V10In3Si15Te2 in P21/c, #14 was studied in ML-DFT (r2SCAN), where its smallest principal Drude plasma energy ħω_p equals 0.97 eV.
Sc2Al5 in Pmmn was studied in ML-DFT (r2SCAN), where its smallest principal Drude plasma energy ħω_p equals 2.86 eV.
Within ML-DFT (r2SCAN), Ni3Au2Zr in P4/mmm is found to have a smallest principal Drude plasma energy ħω_p of 3.11 eV.
Within ML-DFT (r2SCAN), TaPd3Zn in Cmcm, #63 is found to have a smallest principal Drude plasma energy ħω_p of 2.91 eV.
Within ML-DFT (r2SCAN), Y2MgO2 in P4/mbm, #127 is found to have a smallest principal Drude plasma energy ħω_p of 1.99 eV.
Within ML-DFT (r2SCAN), Pa8Mn2GaFe3 in P-3m1, #164 is found to have a smallest principal Drude plasma energy ħω_p of 2.18 eV.
Within ML-r2SCAN+rVV10, TiZnBi in P4/nmm, #129 is found to have a smallest principal Drude plasma energy ħω_p of 1.76 eV.
Within ML-DFT (r2SCAN), Ti3N in P6322 is found to have a smallest principal Drude plasma energy ħω_p of 1.65 eV.
Ca4RuTb in C2/c, #15 was studied in ML-DFT (r2SCAN), where its smallest principal Drude plasma energy ħω_p equals 1.98 eV.
MgPd in P4/mmm, #123 was studied in ML-DFT (r2SCAN), where its smallest principal Drude plasma energy ħω_p equals 7.06 eV.
Within ML-DFT (r2SCAN), CaTa3Fe9Mo2Ru in P-1, #2 is found to have a smallest principal Drude plasma energy ħω_p of 1.94 eV.
Fe2WSi in P4/mmm, #123 was studied in ML-DFT (r2SCAN), where its smallest principal Drude plasma energy ħω_p equals 3.03 eV.
Within ML-DFT (r2SCAN), YFeCoGe2 in I-4m2 is found to have a smallest principal Drude plasma energy ħω_p of 3.40 eV.
Sc8CAs3Sn3 in R-3m was studied in ML-DFT (r2SCAN), where its smallest principal Drude plasma energy ħω_p equals 1.61 eV.
Within ML-DFT (r2SCAN), Mg5Mn2In6SiAu6 in P3m1 is found to have a smallest principal Drude plasma energy ħω_p of 3.60 eV.
Nb2Pd9Ga in P4/mmm, #123 was studied in ML-DFT (r2SCAN), where its smallest principal Drude plasma energy ħω_p equals 1.97 eV.
Sc3Ti6V6Co4Ir3 in Pmm2, #25 was studied in ML-DFT (r2SCAN), where its smallest principal Drude plasma energy ħω_p equals 1.65 eV.
Ca2HoAu3 in Cmmm was studied in ML-DFT (r2SCAN), where its smallest principal Drude plasma energy ħω_p equals 4.85 eV.
La2Ni4SbGe3 in P-4m2 was studied in ML-DFT (r2SCAN), where its smallest principal Drude plasma energy ħω_p equals 3.09 eV.
Mg5InGa2 in C2/c, #15 was studied in ML-DFT (r2SCAN), where its smallest principal Drude plasma energy ħω_p equals 5.24 eV.
Ir8Ga in I4/mmm, #139 was studied in ML-DFT (r2SCAN), where its smallest principal Drude plasma energy ħω_p equals 4.59 eV.
Within ML-DFT (r2SCAN), Pt2YIn in Pmmn, #59 is found to have a smallest principal Drude plasma energy ħω_p of 3.90 eV.
Within ML-DFT (r2SCAN), Ca8Al9Zn3Co3Pt in P4/mmm, #123 is found to have a smallest principal Drude plasma energy ħω_p of 1.70 eV.
Zr2V3Mn in R-3m, #166 was studied in ML-DFT (r2SCAN), where its smallest principal Drude plasma energy ħω_p equals 2.96 eV.